Estimates for ideal, clean interfaces

CuAu(101) on LaGaO3(120) (orthorhombic perovskite structure) by ML-estimated r2SCAN+rVV10 (remark: this method failed a lab check: a work of adhesion's change between two substrates) -> work of separation 0.9 J m-2
InGaAs2(112) [zincblende (110)]/Pb2OClF(010) stack by ML-estimated r2SCAN+rVV10 -> work of separation 0.5 J m-2
cubic CuI(100)/AgGaSe2(101) stack by ML-estimated r2SCAN+rVV10 -> work of separation 0.4 J m-2
AuSn(10-11)/Ag(100) stack by ML-estimated r2SCAN+rVV10 -> work of separation 1.7 J m-2
Al(111)/NiF2(100) stack by ML-estimated r2SCAN+rVV10 (remark: this method failed a lab check: work of separation) -> work of separation 0.6 J m-2
VB(001)/Ni3Sn4(20-1) stack by ML-estimated r2SCAN+rVV10 -> work of separation 3.4 J m-2
Fm-3m VN(100) on R-3m CuRhO2(01-12) by ML-estimated r2SCAN+rVV10 (remark: this method failed a lab check: work of separation) -> work of separation 1.7 J m-2
Cd(10-10)/TiO2(101) (P42/mnm) stack by ML-estimated r2SCAN+rVV10 (remark: this method failed a lab check: work of separation) -> work of separation 0.7 J m-2